Estimated by a model fitted to DFT

Calculations on the (Se_O–Sn_Zn) defect complex in InGaZnO₄ [P2/m, monoclinic] (chemically ordered alloy) with ML-estimated HSE06 yield a complex binding energy (Se_O[+2] + Sn_Zn[+2] ⇌ (Se_O-Sn_Zn)[+4], positive means attraction) of -1.4 eV.
Calculations on the (Naᵢ–Oᵢ) defect complex in β-Ga₂O₃ with ML-HSE06 yield a complex binding energy (Naᵢ[+1] + Oᵢ[0] ⇌ (Naᵢ-Oᵢ)[+1], positive means attraction) of 0.3 eV.
With ML-HSE06, we obtain for the (C_O–Mo_Zr) defect complex in m-ZrO₂ a complex binding energy (C_O[+6] + Mo_Zr[+2] ⇌ (C_O-Mo_Zr)[+8], positive means attraction) of -2.14 eV.
Calculations on the (Hf_Be–Zr_Be) defect complex in wurtzite BeO [P6₃mc, hexagonal] with surrogate HSE06 (remark: shallow levels aren't counted) yield a transition level ε(+2/+1) measured from the VBM of 6.03 eV.
With ML-estimated r2SCAN, we obtain for migration of the Se_O–V_O pair in HfSiO₄ [I4₁/amd, tetragonal] (zircon-type, q=-2) a migration barrier of 4.52 eV.
With ML-predicted HSE06, we obtain for the (S_O–V_Sn) defect complex in tetragonal rutile SnO₂ a complex binding energy (p-type limit, E_F = E_v, positive means attraction) of 6.71 eV.
Calculations on migration of the Sc_Si–V_Si pair in SiC [F4̄3m, cubic] (3C, q=+3) with ML-estimated r2SCAN yield a migration barrier of 4.52 eV.
With ML-estimated HSE06, we obtain for the (C_O–Li_La) defect complex in A-La₂O₃ (remark: shallow levels aren't counted) a transition level ε(+4/+2) measured from the VBM of 2.79 eV.
With surrogate HSE06, we obtain for the (Niᵢ–Niᵢ) defect complex in zinc blende SiGe [F4̄3m, cubic] (chemically ordered alloy) (remark: shallow levels aren't counted) a transition level ε(+1/0) measured from the VBM of 0.07 eV.
Calculations on Ta on Si's site next to interstitial Mn in beta-Si3N4 [P63/m] with ML-predicted HSE06 (remark: shallow levels aren't counted) yield a transition level ε(0/-1) measured from the VBM of 4.46 eV.
With estimated r2SCAN, we obtain for diffusion of interstitial C in Al₂O₃ [R3̄c, rhombohedral] (corundum, q=0) a migration barrier of 2.59 eV.
Calculations on the (N_Ge–Pd_Ge) defect complex in diamond-cubic Ge [Fd3̄m, cubic] with surrogate HSE06 (remark: shallow levels aren't counted) yield a transition level ε(+1/0) measured from the VBM of 0.13 eV.